Machine-learning estimates for real and hypothetical materials (not calculations):

We ran ML-r²SCAN on AsMg₂ (space group P6̄2c) and found that its visible transmittance T_vis at a film thickness of 10 nm is 25.4 %. When B₂Ni₂Zr (space group I4/mmm) is calculated with ML-r²SCAN, the visible transmittance T_vis at a film thickness of 10 nm is 29.3 %. We ran ML-r²SCAN on Cr₁₂IrP₄Ru (space group F222) and found that its visible transmittance T_vis at a film thickness of 10 nm is 16.9 %. We ran ML-r2SCAN+rVV10 on AsCuGeTe (space group P2/m) and found that its visible transmittance T_vis at a film thickness of 10 nm is 40.3 %. When SrCuPtP (space group P-4m2) is calculated with ML-r²SCAN, the visible transmittance T_vis at a film thickness of 10 nm is 39.5 %. We ran ML-r²SCAN on Ni₃SnZn₂ (space group R3̄m) and found that its visible transmittance T_vis at a film thickness of 10 nm is 34.2 %. When Fe3Ir13 (space group Im-3m) is calculated with ML-r²SCAN, the visible transmittance T_vis at a film thickness of 10 nm is 9.4 %. When AgIn₂Sn (space group C2/c) is calculated with ML-r²SCAN, the visible transmittance T_vis at a film thickness of 10 nm is 14.7 %.